Rough figures, taken from calculations and perturbed at random

[approximate HSE06] InGaZnO4 in P2/m, Sn on Ga's site next to Zn on Ga's site, an ordered alloy: complex binding energy for total charge 0 = 0.94 eV
[approximate HSE06] wurtzite ZnO, In_Zn-N_O complex: pair binding energy (In_Zn(+1) + N_O(0) → In_Zn–N_O(+1)) = 0.42 eV
[approximate HSE06] zinc-blende GaAs in F-43m, Se_As substitution beside Ga replacing an As atom: binding energy for Ga_As(-2) + Se_As(+1) → Ga_As–Se_As(-1) = 0.32 eV
[approximate HSE06] alpha-quartz GeO2 in P3121, extra H atom between lattice sites and an empty O lattice site on neighbouring sites: stabilization energy of the pair in v_O(0) + H_i(+1) → v_O–H_i(+1) = -0.02 eV
[approximate HSE06] α-Al2O3, Ga on Al's site next to a vacancy of Al (remark: Ga_Al–v_Al can rearrange into a lower defect; v_Al can rearrange into a lower defect): fixed-charge binding energy for Ga_Al(0) + v_Al(-1) → Ga_Al–v_Al(-1) = -0.05 eV
[approximate HSE06] monoclinic HfO2 in P21/c, complex of substitutional Ca on the Hf sublattice and F in place of one O atom (remark: the host may rearrange around Ca_Hf–F_O(+1); the host may rearrange around Ca_Hf(0)): binding energy (positive if they attract) (Ca_Hf(0) + F_O(+1) → Ca_Hf–F_O(+1)) = 0.37 eV
[approximate HSE06] monoclinic ZrO2 in P21/c, V_O vacancy beside Ta at a Zr site: pair binding energy for a Fermi level at the conduction band's bottom = 0.29 eV
[approximate HSE06] hafnon, HfSiO4, first-neighbour pair formed by the Si-on-Hf substitution and the H_i defect: binding energy (positive if they attract) (Si_Hf(+1) + H_i(+1) → Si_Hf–H_i(+2)) = 0.73 eV
[approximate HSE06] ZrSiO4 in I41/amd, Al on Si's site next to Al on Si's site: binding energy, neutral complex from neutral partners = 1 eV
[approximate HSE06] wurtzite GaN in P63mc, extra F atom between lattice sites and As occupying one N site on neighbouring sites (remark: As_N–F_i can rearrange into a lower defect; F_i can rearrange into a lower defect): stabilization energy of the pair in As_N(0) + F_i(-1) → As_N–F_i(-1) = -0.14 eV
[approximate HSE06] bixbyite In2O3, Mo_In-O_i pair: pair binding energy at total charge +1 = 2.44 eV
[approximate HSE06] low quartz (SiO2), S-on-O substitution paired with a single P atom replacing Si at nearest-neighbour distance: binding energy (positive if they attract) (between neutral defects) = 1.06 eV
[approximate HSE06] zinc-blende GaP, substitutional Si on the Ga site adjacent to H at an interstitial site: binding energy with the Fermi level at the valence band's top = -0.25 eV
[approximate HSE06] Hf0.5Zr0.5O2 in hafnia's polar orthorhombic form, with Hf and Zr in alternate (001) planes, Mg_Hf-W_Hf pair (remark: some electrons of Mg_Hf–W_Hf(-6) may be the host's own; Mg_Hf–W_Hf(-6) may not be converged; some electrons of W_Hf(-4) may be the host's own): complex binding energy for total charge -6 = -1.18 eV
[approximate HSE06] β-Ga2O3 in C2/m, one N atom in place of a host O atom next to Zn occupying one Ga site (remark: the host may rearrange around N_O–Zn_Ga(+4)): binding energy (attraction positive) for N_O(+4) + Zn_Ga(0) → N_O–Zn_Ga(+4) = 0.98 eV
[approximate HSE06] 4H-SiC in P63mc, Ga on Si's site next to Mg on Si's site: charge-neutral pair binding energy = 0.33 eV